Estimated by a model fitted to DFT

diamond-cubic Ge (Fd-3m), Cl on Ge's site next to O on Ge's site / estimated HSE06 / binding energy (positive if they attract) (Fermi level at the valence band's top) 1.88 eV
wurtzite BeO (P63mc), I on O's site next to interstitial C / ML-predicted HSE06 / binding energy (positive if they attract) (I_O(+1) + C_i(-1) → I_O–C_i(0)) 1.98 eV
sapphire (aluminum oxide), Fe-F pair (Fe_Al–F_O) / ML-predicted HSE06 / binding energy (positive if they attract) (F_O(+1) + Fe_Al(+2) → F_O–Fe_Al(+3)) -0.89 eV
diamond cubic Si (Fd-3m), Sb on Si's site next to interstitial Co / surrogate HSE06 / binding energy (positive if they attract) (Fermi level at the conduction band's bottom) 0.06 eV
gallium arsenide (GaAs), Mn-Cr pair (Mn_i–Cr_i) / surrogate HSE06 / binding energy (positive if they attract) (between neutral defects) 0.66 eV
monoclinic hafnia (P21/c), N-As pair (N_i–As_O) / ML-HSE06 / binding energy (positive if they attract) (As_O(-1) + N_i(+1) → As_O–N_i(0)) 1.73 eV
4H-SiC (P63mc), P on C's site next to a vacancy of C / surrogate HSE06 / binding energy (positive if they attract) (Fermi level at the valence band's top) -0.5 eV
alpha-quartz silica, vacancy-K pair (V_O–K_Si) / estimated HSE06 / binding energy (positive if they attract) (K_Si(-3) + v_O(0) → K_Si–v_O(-3)) 1.56 eV
cubic indium(III) oxide, Ni-P pair (Ni_i–P_In) / estimated HSE06 / binding energy (positive if they attract) (Fermi level at mid-gap) -1.02 eV
monoclinic zirconium dioxide, Si-Al pair (Si_Zr–Al_Zr) / estimated HSE06 / binding energy (positive if they attract) (Al_Zr(+1) + Si_Zr(+1) → Al_Zr–Si_Zr(+2)) 0.7 eV
zinc oxide (ZnO), Re-As pair (Re_Zn–As_Zn) / surrogate HSE06 / binding energy (positive if they attract) (As_Zn(+1) + Re_Zn(+1) → As_Zn–Re_Zn(+2)) -0.1 eV
anatase TiO2 (I41/amd), vacancy of O next to interstitial Li / estimated HSE06 / binding energy (positive if they attract) (v_O(+2) + Li_i(+1) → v_O–Li_i(+3)) -0.13 eV
diamond (carbon), Ni-C pair (Ni_i–C_i) / ML-predicted HSE06 / binding energy (positive if they attract) (C_i(0) + Ni_i(0) → C_i–Ni_i(0)) 3.05 eV
gallium nitride (GaN), F-Te pair (F_i–Te_N) / estimated HSE06 / binding energy (positive if they attract) (Te_N(+1) + F_i(-1) → Te_N–F_i(0)) 0.88 eV
rhombohedral LaAlO3 (R-3c), S on O's site next to Ta on Al's site / ML-estimated HSE06 / binding energy (positive if they attract) (Fermi level at the conduction band's bottom) 0.42 eV
zircon-type ZrSiO4, In-Ga pair (In_Zr–Ga_Si) / estimated HSE06 / binding energy (positive if they attract) (Fermi level at the valence band's top) 0.31 eV
aluminum nitride (AlN), H-C pair (H_i–C_i) / estimated HSE06 / binding energy (positive if they attract) (C_i(0) + H_i(+1) → C_i–H_i(+1)) 1.68 eV
2H-tungsten diselenide, Sr-La pair (Sr_W–La_W) / estimated HSE06 / binding energy (positive if they attract) (La_W(-1) + Sr_W(0) → La_W–Sr_W(-1)) 1.25 eV
alpha-tin monoxide (P4/nmm), Nb-Be pair (Nb_Sn–Be_Sn) / ML-HSE06 / binding energy (positive if they attract) (Be_Sn(-1) + Nb_Sn(+1) → Be_Sn–Nb_Sn(0)) 0.39 eV
HZO (HfZrO4) (Pc), Na-Cd pair (Na_Hf–Cd_Zr), ordered alloy phase / ML-HSE06 / binding energy (positive if they attract) (Cd_Zr(-1) + Na_Hf(-1) → Cd_Zr–Na_Hf(-2)) 0.69 eV
monoclinic gallium(III) oxide, Cu-Be pair (Cu_Ga–Be_Ga) / ML-estimated HSE06 / binding energy (positive if they attract) (Be_Ga(0) + Cu_Ga(+1) → Be_Ga–Cu_Ga(+1)) 0.65 eV
Si2N2O (Cmc21), S on N's site next to Sc on Si's site / estimated HSE06 / binding energy (positive if they attract) (S_N(+1) + Sc_Si(-1) → S_N–Sc_Si(0)) 1.19 eV
beta-Si3N4 (P63/m), Ti on Si's site next to Y on Si's site / ML-predicted HSE06 / binding energy (positive if they attract) (Fermi level at the conduction band's bottom) -0.87 eV
cubic yttria (Ia-3), N-Ga pair (N_O–Ga_Y) / ML-estimated HSE06 / binding energy (positive if they attract) (Fermi level at the conduction band's bottom) -0.17 eV
indium phosphide (InP), Li-Ga pair (Li_i–Ga_In) / estimated HSE06 / binding energy (positive if they attract) (Fermi level at mid-gap) 0.01 eV
IGZO (InGaZnO4) (P2/m), O-Ga pair (O_Ga–Ga_Zn), ordered alloy phase / surrogate HSE06 / binding energy (positive if they attract) (between neutral defects) 1.21 eV
zinc-blende GaP (F-43m), Sr on Ga's site next to a vacancy of Ga / estimated HSE06 / binding energy (positive if they attract) (Fermi level at mid-gap) 0.37 eV
magnesium oxide (MgO), Li-B pair (Li_i–B_Mg) / estimated HSE06 / binding energy (positive if they attract) (B_Mg(-1) + Li_i(+1) → B_Mg–Li_i(0)) 1.62 eV
molybdenite (molybdenum disulphide) (P63/mmc), H-Mo pair (H_i–Mo_S) / ML-estimated HSE06 / binding energy (positive if they attract) (Fermi level at the valence band's top) -0.18 eV
2H-tungsten disulfide, Be-Fe pair (Be_i–Fe_W) / ML-predicted HSE06 / binding energy (positive if they attract) (Fe_W(0) + Be_i(0) → Fe_W–Be_i(0)) 1.86 eV
A-type lanthana, vacancy-I pair (V_La–I_O) / ML-HSE06 / binding energy (positive if they attract) (I_O(+1) + v_La(-1) → I_O–v_La(0)) 3.28 eV
tetragonal STO, Si-Si pair (Si_Ti–Si_Ti) / estimated HSE06 / binding energy (positive if they attract) (Si_Ti(0) + Si_Ti(0) → Si_Ti–Si_Ti(0)) -0.01 eV